# A fitted model's guesses for known or invented materials

When triclinic Bi4Ca4ClO8F3 (P-1, No. 2) is calculated with ML-r2SCAN+rVV10, the conduction-band effective mass is 0.7 m₀.

When a-AlO1.09N0.27/Ge is calculated with ML-r2SCAN with hybrid band edges (remark: a learned potential made the glass; this method failed a lab check), the conduction band step from Ge to Al1O1.09N0.27 is 2.4 eV.

When amorphous Si0.08As0.23Te0.12S0.57 is calculated with ML-r2SCAN+D3 (remark: a learned potential made the glass), the estimated E_gap (excl. tail states) is 1.8 eV.

When orthorhombic InYSr2Te5 (Cmc21, No. 36) is calculated with ML-HSE06, the ε∞ is 7.5.

We ran ML-r2SCAN+rVV10 on orthorhombic LiNaSb2Te4 (Imma, No. 74) and found that its estimated Eg is 0.7 eV.

When a Pd_Ag center in tetragonal InCd2AgS4 (I-42m, No. 121) (under the most favorable growth conditions for the defect) is calculated with ML-r2SCAN+rVV10 with HSE06 band edges (remark: further charges may be stable), the defect formation energy E^f for a mid-gap Fermi level is 1.1 eV.

We ran ML-r2SCAN on triclinic Au6RuPdHg3Co4 (P1, No. 1) and found that its estimated Eg is 0.0 eV.

We ran ML-r2SCAN+rVV10 on P-3m1 Ta2C(0001) on Fm-3m InTe(110) (remark: this method failed a lab check) and found that its ideal work of separation (W_sep) is 2.7 J/m^2.